Formula & Symmetry & System & Method & Remark & Result \\
\hline
GeAu2Ni3 & P4/mmm, #123 & - & ML-r2SCAN & - & bulk elastic modulus 175 GPa \\
Mn2Tc(CN)6 & R3, #146 & - & ML-r2SCAN & - & bulk elastic modulus 40.7 GPa \\
P63/mmc AuSn(0001) on Pnma TiB(101) & - & - & ML-r2SCAN+rVV10 & this method failed a lab check & work of separation 3.33 J/m2 \\
cubic CaZrO3(100) with a cubic CaTe(100) overlayer & - & - & ML-r2SCAN+rVV10 with HSE06 band edges & - & ΔE_v (CaTe relative to CaZrO3) 2.59 eV \\
Ba5BiAs2 & P-6, #174 & - & ML-r2SCAN+rVV10 & - & predicted E_gap 0.00 eV \\
CsIn3S5 & P21/c, #14 & temperature: 300 & ML-r2SCAN & - & isotope-pure κ_ph at T = 300 K, averaged over directions (BTE, r2SCAN) 0.47 W/m·K \\
TiNi metallic glass (atomic ratio Ti:Ni = 66:34, 1.830 g/cc) & - & - & ML-r2SCAN+rVV10 & a learned potential made the glass & modulus of elasticity 97 GPa \\
Ti8AlVCo3Pd & P4/mmm & - & ML-r2SCAN & - & predicted E_gap 0.00 eV \\
tetragonal BaTiO3(110) with a cubic RbBr(100) overlayer, coincidence cell 2 & - & - & ML-r2SCAN+rVV10 & this method failed a lab check & work of separation 0.43 J/m2 \\
BaLaAuSeS2 & Cmcm, #63 & V_Se, growth conditions giving the lowest defect formation energy & ML-r2SCAN+rVV10 with HSE06 band edges & further charges may be stable & formation energy for E_F in the middle of the band gap 1.99 eV \\
K2CaAt4 & I4/mmm, #139 & - & ML-HSE06 & - & predicted E_gap 3.74 eV \\
Mn7V28MoRh & R-3m, #166 & - & ML-r2SCAN & - & predicted E_gap 0.00 eV \\